Estimated by a model fitted to DFT

compound & space group & case & theory & result \\
\hline
m-hafnium(IV) oxide & - & (K$_\text{i}$–P$_\text{O}$) defect complex & estimated HSE06 & complex binding energy for E$_F$ at the CBM (energy released on pairing) 0.35 eV \\
alpha-quartz SiO2 & P3221 & As on Si's site next to interstitial K & surrogate HSE06 & complex binding energy for E$_F$ at midgap (energy released on pairing) 0.72 eV \\